Neural-network predictions for possibly hypothetical materials (not first-principles results):

We ran ML-r2SCAN+rVV10 on the Ni2B(101) (CuAl2 type)–W(110) interface (remark: this method failed a lab check) and found that its W_sep is 5.22 J m-2.
We ran ML-r2SCAN on the (10-1) surface of Nb3VIn3Fe8Pt8 (C2/m) and found that its specific surface energy is 1.86 J m-2.
We ran ML-r2SCAN on tetragonal ZnZrGe2 (P4mm, tetragonal) and found that its bulk modulus K is 108 GPa.
When triclinic Ca2ScSbO6 (P1, triclinic) is calculated with ML-r2SCAN, the electronic contribution to the dielectric constant is 3.83.
When trigonal LaAlTeO6 (P-31c, trigonal) is calculated with ML-r2SCAN+rVV10 (remark: without LO-TO splitting), the highest Γ-point phonon frequency is 768 cm^-1.
We ran ML-r2SCAN on orthorhombic Rb2LiCoF6 (Immm, orthorhombic) and found that its heat of formation is -2.77 eV per atom.
When the (100) facet of orthorhombic BaAsF5 (Pbcm, orthorhombic) (from the bulk band edges) is calculated with ML-r2SCAN, the ionization potential (IP) is 7.37 eV.
When PtCoO2 on Si(001), with segregated H is calculated with ML-r2SCAN with HSE06 band edges (remark: this method failed a lab check), the Schottky barrier to the conduction band is 0.39 eV.
When a-AlZrOxNy (Al:Zr = 89:11, O:N = 59:41) is calculated with ML-r2SCAN+rVV10 (remark: a learned potential made the glass), the formation energy per atom is -2.44 eV per atom.
When tetragonal ZnGa4As4Te (I-4, tetragonal) is calculated with ML-r2SCAN, the predicted band gap is 0.97 eV.
When a-Hf0.61Sr0.3Ta0.09O1.745 is calculated with ML-r2SCAN+rVV10 (remark: a learned potential made the glass), the formation energy per atom is -3.59 eV per atom.
When α-In2Se3 monolayer (octahedral In down) on a TiN(100) electrode is calculated with ML-r2SCAN+rVV10 with HSE06 band edges (remark: this method failed a lab check), the Schottky barrier to the conduction band is -0.55 eV.